These calculated values have been blurred a little, so none is exact

α-quartz SiO2, H_i-H_i complex by approximate HSE06 (remark: the host may rearrange around H_i–H_i(-2)) => binding energy (positive if they attract) (H_i(-1) + H_i(-1) → H_i–H_i(-2)) -0.32 eV
monoclinic HfO2, nearest-neighbour configuration of Sr on the Hf sublattice and the Sr-on-Hf substitution by approximate HSE06 (remark: the host may rearrange around Sr_Hf–Sr_Hf(0); the host may rearrange around Sr_Hf(0)) => binding energy of the pair in charge state 0 1.57 eV
monoclinic ZrO2, Ca on Zr's site next to N on O's site by approximate HSE06 (remark: Ca_Zr–N_O(+5) may not be converged) => (+5/+3) level measured from the valence band maximum 0.42 eV
beta-Si3N4, Si on the N sublattice adjacent to a vacancy left by a missing N atom by approximate HSE06 => association energy for Si_N(+2) + v_N(+1) → Si_N–v_N(+3) 0.08 eV
3C-SiC, nearest-neighbour configuration of substitutional B on the Si site and Al substituting for Si by approximate HSE06 => transition level above valence band (-1/-2) 0.91 eV
quartz-type GeO2, Cr_int in the +2 charge state, unpaired electrons: 4 by approximate r2SCAN => hopping barrier for long-range diffusion (along [0 0 1]) 0.15 eV
sapphire (Al2O3), carbon in place of one oxygen atom paired with a vacancy on the oxygen site by approximate HSE06 (remark: the host may rearrange around C_O–v_O(+8); C_O–v_O(+8) may not be converged; C_O–v_O(+6) can rearrange into a lower defect; the host may rearrange around C_O–v_O(+6); C_O–v_O(+6) may not be converged) => transition level for +8/+6 relative to the VBM 0.53 eV
c-Si, nearest-neighbor pair of an O_i interstitial and an O interstitial by approximate HSE06 => equilibrium binding energy at mid-gap 0.76 eV
rutile SnO2 (space group P42/mnm), substitutional nitrogen on the oxygen sublattice beside gallium substituting for tin by approximate HSE06 (remark: Ga_Sn–N_O(+3) has rearranged away from the named sites) => equilibrium binding energy at mid-gap 1.09 eV
wurtzite GaN, complex of an Al_Ga substitution and magnesium substituting for gallium by approximate HSE06 => binding energy of the neutral pair 0 eV
SnO, interstitial Co with charge +1, tetragonal, unpaired electrons: 2 by approximate r2SCAN => rate-limiting migration barrier (within the (0 0 1) plane) 0.3 eV
rhombohedral LaAlO3, nearest-neighbor pair of a missing aluminum atom and a Ca_La substitution by approximate HSE06 (remark: the host may rearrange around Ca_La–v_Al(+1); a lower state of Ca_La–v_Al(+1) may be missing; the host may rearrange around v_Al(+2); a lower state of v_Al(+2) may be missing) => energy released by the reaction Ca_La(-1) + v_Al(+2) → Ca_La–v_Al(+1) 0.89 eV
Ge (space group Fd-3m), +2 state of the Mg interstitial, diamond-cubic by approximate r2SCAN => migration enthalpy (in all three dimensions) 0.95 eV
hafnon, HfSiO4, B on Si's site next to Y on Hf's site by approximate HSE06 => binding energy of the 0 complex 1.08 eV
BN (space group F-43m), Mg occupying one B site adjacent to substitutional Mg on the B site by approximate HSE06 => binding energy, neutral complex from neutral partners 0.26 eV
CdTe (space group F-43m), vacancy-mediated lithium diffusion, zinc-blende, on Cd's site, paired with a vacancy of Cd, charge -3 by approximate r2SCAN (remark: The guest and the vacancy have formal charges of one sign, so they may repel, and be kept together only by the definition) => migration enthalpy (in all three dimensions) 1.18 eV